# Machine-learning estimates for real and hypothetical materials

* NaInS2 (space group R-3m), (0001) surface: ML-r²SCAN+rVV10 surface energy per unit area 0.67 J/m2
* Al5SiB3C10 (space group Cm, No. 8): ML-r²SCAN K0 179 GPa
* Li3Ag3W2O6F6 (space group R-3, No. 148), O-site vacancy (V_O): ML-HSE (remark: further charges may be stable) (0/−1) charge transition level above the VBM 2.88 eV
* C16H24MgN8O8 (space group P-1): ML-r²SCAN+rVV10 electron effective mass m* 9.4 m0
* LiTe3O8 (space group P42/m, No. 84), Te-site vacancy (V_Te), growth conditions giving the lowest defect formation energy: ML-r²SCAN with HSE06 band edges (remark: further charges may be stable) defect formation energy E^f for a mid-gap Fermi level 4.95 eV
* amorphous SiO2-MgO-Al2O3 (molar ratio 68.1:22:9.9): an ML model of a learned potential density (d) 2.42 g/cc
* Sc3Ga5O12 (space group Ia-3d, No. 230), Sc diffusing interstitially, ion charge: -1, path: the easiest: ML-r²SCAN on a learned potential's paths E_mig 1.91 eV
* rock salt-structured HfN(110)–Cu3Au(111) interface: ML-r²SCAN+rVV10 (remark: this method failed a lab check) work of separation 3.01 J/m2